Q: What does ML-HSE06+SOC give for the In0.375Al0.5625Ga0.0625As/InP1−xSbx (x = 0.625) interface, pseudomorphic on InP(001) (remark: this method failed a lab check)?
A: The CBO (second layer relative to the first layer) is -0.25 eV.

Task: estimate the ML-HSE06+SOC result for the In0.4375Ga0.5625As0.6875P0.3125/InxGa1−xP (x = 0.8125) interface, pseudomorphic on GaAs(110) (remark: this method failed a lab check).
Answer: CBO (second layer relative to the first layer) 0.09 eV

Task: estimate the ML-HSE06+SOC result for the GaAs1−xPx (x = 0.5)/AlAs1−xSbx (x = 0.6875) interface, pseudomorphic on InP(001) (remark: this method failed a lab check).
Answer: CBO (second layer relative to the first layer) 0.44 eV

Task: estimate the ML-HSE06+SOC result for the In1−xGex (x = 0.3125)/Al0.3125Ga0.6875As0.625P0.375 interface, pseudomorphic on Si0.25Ge0.75(001) (remark: this method failed a lab check).
Answer: CBO (second layer relative to the first layer) 0.81 eV